Learned estimates of DFT results for materials that may not exist (not first-principles results)

crystal  symmetry  functional  arithmetic mean of the phonon frequencies [1/cm]
ZnAu2F8  #12  ML-DFT (r2SCAN)  269
Lu2Fe3W2N6O26  #15  ML-r2SCAN+U  500
Li6BiO8  P3  ML-DFT (r2SCAN)  361
Au2BiN3  #36  ML-DFT (r2SCAN)  331
B5Sb3O3  Pmm2  ML-r2SCAN+rVV10  495
TmAlS2  #15  ML-DFT (r2SCAN)  212
columbite-type manganese metavanadate  -  ML-r2SCAN+U  398
Li2PaWO6  #2  ML-DFT (r2SCAN)  340
Y5NiSn3As6Ir6  #139  ML-DFT (r2SCAN)  144
SrCa2ZnF8  #51  ML-DFT (r2SCAN)  242
Fr2CsK4BeSb3  P21/m  ML-r2SCAN+rVV10  108
Ba10Ag2H25Ir3  P-3m1  ML-DFT (r2SCAN)  616